Surrogate-model predictions for possibly hypothetical materials (not simulated directly):

We ran ML-r2SCAN+rVV10 on PdSeO in bilayer form (remark: this method failed a lab check) and found that its energy per unit area required to separate the layers is 0.444 J m⁻².

We ran ML-r2SCAN+rVV10 on MnB<sub>2</sub>As<sub>2</sub>S<sub>2</sub> in bilayer form (remark: this method failed a lab check) and found that its energy per unit area required to separate the layers is 0.344 J m⁻².

We ran ML-r2SCAN+rVV10 on Ni<sub>2</sub>WS<sub>4</sub> in bilayer form (remark: this method failed a lab check) and found that its energy per unit area required to separate the layers is 0.327 J m⁻².

When LaI<sub>2</sub> in bilayer form is calculated with ML-r2SCAN+rVV10 (remark: this method failed a lab check), the energy per unit area required to separate the layers is 0.211 J m⁻².

When bilayer AgSb2Te4 is calculated with ML-r2SCAN+rVV10 (remark: this method failed a lab check), the energy per unit area required to separate the layers is 0.397 J m⁻².

When SnPO<sub>3</sub>F in bilayer form is calculated with ML-r2SCAN+rVV10 (remark: this method failed a lab check), the energy per unit area required to separate the layers is 0.312 J m⁻².

We ran ML-r2SCAN+rVV10 on CdCl<sub>2</sub> in bilayer form (remark: this method failed a lab check) and found that its energy per unit area required to separate the layers is 0.181 J m⁻².

When Mg<sub>2</sub>Ga<sub>2</sub>Te<sub>5</sub> in bilayer form is calculated with ML-r2SCAN+rVV10 (remark: this method failed a lab check), the energy per unit area required to separate the layers is 0.245 J m⁻².

When Ta<sub>2</sub>Te in bilayer form is calculated with ML-r2SCAN+rVV10 (remark: this method failed a lab check), the energy per unit area required to separate the layers is 0.524 J m⁻².

We ran ML-r2SCAN+rVV10 on Ni<sub>2</sub>SbSe<sub>2</sub> in bilayer form (remark: this method failed a lab check) and found that its energy per unit area required to separate the layers is 0.492 J m⁻².

When LuSe<sub>3</sub> in bilayer form is calculated with ML-r2SCAN+rVV10 (remark: this method failed a lab check), the energy per unit area required to separate the layers is 0.385 J m⁻².

When bilayer CuCl2 is calculated with ML-r2SCAN+rVV10 (remark: this method failed a lab check), the energy per unit area required to separate the layers is 0.211 J m⁻².